Surrogate-model predictions

At the ML-estimated HSE06 level, Sb substituting for Al adjacent to a vacancy left by a missing Al atom in zinc-blende AlAs shows a binding energy associated with Sb_Al(+2) + v_Al(-1) → Sb_Al–v_Al(+1) of 1.12 eV.
At the ML-predicted HSE06 level, C occupying one Mg site next to Li on the Mg sublattice in rock-salt MgO shows a binding energy (attraction positive) for C_Mg(0) + Li_Mg(-1) → C_Mg–Li_Mg(-1) of 0.49 eV.